Surrogate-model predictions

compound  symmetry  system  method  remark  result
wurtzite GaN  P63mc, no. 186  complex formed by a substitutional phosphorus impurity at the nitrogen site and a substitutional zirconium impurity at the gallium site (PN–ZrGa)  ML-HSE  -  pairing energy (positive = bound) for neutral pair from neutral constituents -0.21 eV
polar orthorhombic HfO2  Pca21, no. 29  complex formed by a substitutional aluminum impurity at the hafnium site and lithium at an interstitial site (Al_Hf–Li_i)  surrogate HSE  shallow levels aren't counted  transition level ε(1-/2-) measured from the VBM 5.88 eV